Formula & Functional & Remark & Formation energy [eV per atom] \\
\hline
melt-quenched amorphous Si$_{0.78}$P$_{0.22}$O$_{0.71}$N$_{0.94}$ & ML-r2SCAN+rVV10 & a learned potential made the glass & -1.67 \\
melt-quenched amorphous TiO$_{2}$-doped HfO$_{2}$ (19 mol% TiO$_{2}$) & ML-r2SCAN+rVV10 & a learned potential made the glass & -3.66 \\
melt-quenched amorphous Sr$_{0.63}$Zr$_{0.37}$O$_{0.74}$N$_{0.42}$ & ML-r2SCAN+rVV10 & a learned potential made the glass & -2.55 \\
a-Fe$_{54}$Y$_{23}$C$_{17}$Ta$_{6}$ & ML-r2SCAN & a learned potential made the glass & 0.09 \\
melt-quenched amorphous B$_{0.84}$Bi$_{0.16}$O$_{0.66}$N$_{0.56}$ & ML-r2SCAN+rVV10 & a learned potential made the glass & -1.60 \\
melt-quenched amorphous S$_{52}$Sb$_{48}$ & ML-r2SCAN+rVV10 & a learned potential made the glass & -0.14 \\
melt-quenched amorphous SiO$_{2}$-HfO$_{2}$ (molar ratio 62:38) & ML-r2SCAN+rVV10 & a learned potential made the glass & -3.21 \\
amorphous Ge61Hf31Al4Co4 oxynitride with 17% N & ML-r2SCAN+rVV10 & a learned potential made the glass & -2.12 \\
melt-quenched amorphous Si$_{0.53}$B$_{0.47}$O$_{1.24}$N$_{0.35}$ & ML-r2SCAN+rVV10 & a learned potential made the glass & -2.31 \\
melt-quenched amorphous Si$_{0.97}$Ba$_{0.03}$O$_{1.51}$N$_{0.31}$ & ML-r2SCAN+rVV10 & a learned potential made the glass & -2.58 \\
melt-quenched amorphous Te$_{61}$Ag$_{17}$Si$_{11}$S$_{11}$ & ML-r2SCAN+rVV10 & a learned potential made the glass & -0.02 \\
a-Fe$_{69}$C$_{24}$Ga$_{7}$ & ML-r2SCAN & a learned potential made the glass & 0.21 \\
melt-quenched amorphous Si$_{0.74}$Al$_{0.26}$O$_{1.34}$N$_{0.36}$ & ML-r2SCAN+rVV10 & a learned potential made the glass & -2.54 \\
a-Ir$_{54}$Zr$_{29}$Fe$_{17}$ & ML-r2SCAN & a learned potential made the glass & -0.47 \\
melt-quenched amorphous HfO$_{2}$-Y$_{2}$O$_{3}$-Ta$_{2}$O$_{5}$ (molar ratio 64.9:29.7:5.4) & ML-r2SCAN+rVV10 & a learned potential made the glass & -3.76 \\
amorphous Se55Ca45 oxide & ML-r2SCAN+rVV10 & a learned potential made the glass & -1.99 \\